ML-HSE06 hybrid DFT predicts that calcium borophosphate [P$\bar{4}$2m] has a predicted E$_{gap}$ of 7.7 eV.
ML-HSE06 hybrid DFT gives amorphous Ge16Sb3Te67Se14 (remark: a learned potential made the glass) a predicted energy gap excluding band tails of 1.4 eV.
ML-r²SCAN+rVV10 gives a neutral sulfur vacancy (VS) in CdAl$_4$P$_4$S [R3m] (under sulfur-rich conditions) a defect formation enthalpy ΔH$_f$ of 2.9 eV.
ML-r2SCAN meta-GGA predicts that a (301) slab of Tc$_8$Co [I4/mmm] has an E$_{surf}$ of 2.6 J/m^2.
ML-r2SCAN meta-GGA gives hydrogen in copper at 800 K a grain boundary segregation free energy of -0.2 eV.
ML-r2SCAN meta-GGA predicts that Cs$_2$KIrO$_6$ [Fm$\bar{3}$m] has a bulk modulus of 49 GPa.
ML-r2SCAN meta-GGA predicts that HfNb$_3$S$_2$ [Pmma] has a Drude plasma frequency of 3.0 eV.
ML-r²SCAN with HSE06 band edges gives a magnesium-for-lithium substitution (MgLi) in lithium orthotantalate [C2/c] (remark: further charges may be stable) a trap level E$_t$ − E$_v$ (+/0) of 5.0 eV.
ML-HSE06 + spin-orbit coupling gives the junction between CdTe and CdMgTe (25% Cd), coherently strained to (110)-oriented In$_{0.5}$Al$_{0.5}$Sb (remark: this method failed a lab check) a valence band offset (CdTe relative to Cd$_{0.25}$Mg$_{0.75}$Te) of 0.6 eV.
ML-r²SCAN+rVV10 with HSE06 band edges predicts that a cubic HgF$_2$(100)/trigonal BeF$_2$(10$\bar{1}$0) stack has a valence band offset (HgF$_2$ relative to BeF$_2$) of 2.3 eV.
ML-r2SCAN meta-GGA gives Ca$_4$La$_6$Y$_5$V$_{10}$S$_5$ [Immm] an electrical resistivity at 300 K of 184 μΩ·cm.
ML-RPBE gives a (001) slab of RbBa$_2$In$_8$ [Cm] an energy of hydrogen adsorption with the revised Perdew–Burke–Ernzerhof (RPBE) functional of 0.0 eV.
ML-r2SCAN meta-GGA gives TbNiAl$_4$Ge$_2$ [R$\bar{3}$m] a bulk modulus of 96 GPa.
ML-r2SCAN meta-GGA predicts that Ca$_2$RuAuN [P4/mmm] has a shear elastic modulus of 46 GPa.
ML-r2SCAN meta-GGA predicts that a-SiO$_2$/a-HfO$_2$ (oxide layer: 50% Hg + 50% Ta) (remark: a learned potential made the glass; this method failed a lab check; the HfO2 is largely crystalline) has a ΔV$_T$ of -0.60 V.
ML-r2SCAN meta-GGA gives ZrNiRu$_2$ [P4/mmm] a shear elastic modulus of 97 GPa.
ML-RPBE gives a (4$\bar{3}$$\bar{1}$1) slab of PrCoTeH$_2$ [R$\bar{3}$] an energy of hydrogen adsorption with the revised Perdew–Burke–Ernzerhof (RPBE) functional of -0.2 eV.
an ML model of a learned potential predicts that amorphous As53Al47 oxynitride with 8% N has a mass per unit volume of 3.5 g/cm3.
ML-r2SCAN meta-GGA gives HgScHf2N2 [P-3m1] a predicted E$_{gap}$ of 0.0 eV.
ML-r2SCAN meta-GGA predicts that a (210) slab of Zr$_6$AlZn$_6$GaCu$_2$ [Pm$\bar{3}$] has a WF of 4.0 eV.
ML-r2SCAN meta-GGA gives the Sn–V antisite pair in V$_2$GaSn$_2$ [Cmce] (charge: 0) an energy required to interchange two atoms on nearby lattice sites of 2.3 eV.
ML-HSE06 hybrid DFT predicts that La$_2$YO$_4$ [Fd$\bar{3}$m] has a predicted E$_{gap}$ of 0.0 eV.
ML-r2SCAN meta-GGA predicts that the (116) surface of Al4Sr3O4TeSe2S2 [I-4m2] has a VBM depth below vacuum of 4.9 eV.
ML-HSE06 on a learned potential's paths gives germanium diffusion via vacancies in BiGeAsO$_6$ [I4/mmm] (ion charge: 2, path: the easiest) a diffusion barrier of 2.4 eV.
ML-r2SCAN meta-GGA gives Ru$_2$Si on a β-Ga$_2$O$_3$(100) substrate an interface energy per unit area of 1.7 J/m^2.
ML-DFT (PBEsol) predicts that SrAu2Cu3 [P6/mmm] has a predicted E$_{gap}$ of 0.0 eV.
ML-r2SCAN meta-GGA gives a neutral O vacancy in CaZrSiO5 [I-42m] (O-rich) a defect formation enthalpy ΔH$_f$ of 6.3 eV.
an ML model of a dielectric-dependent hybrid + spin-orbit coupling predicts that the junction between Ca$_{0.5}$Pb$_{0.5}$GeO$_3$ and Ba$_{0.5}$Sr$_{0.5}$Zr$_{0.25}$Hf$_{0.75}$O$_3$, coherently strained to (001)-oriented AgNbO$_3$ (remark: this method failed a lab check) has a conduction band offset (Ba$_{0.5}$Sr$_{0.5}$Zr$_{0.25}$Hf$_{0.75}$O$_3$ relative to Ca$_{0.5}$Pb$_{0.5}$GeO$_3$) of 2.9 eV.
ML-r2SCAN meta-GGA gives PtSn on AlP(001) an interface energy per unit area of 0.9 J/m^2.
ML-r2SCAN meta-GGA gives Pr$_3$Cd$_8$ [Immm] a bulk modulus of 56 GPa.
ML-r2SCAN meta-GGA predicts that a (001) slab of PdMoO$_4$ [C2/c] (from the bulk band edges) has a VBM depth below vacuum of 6.9 eV.
ML-r2SCAN meta-GGA predicts that rhombohedral CeLi₈Se₆ [#148] has a shear elastic modulus of 20 GPa.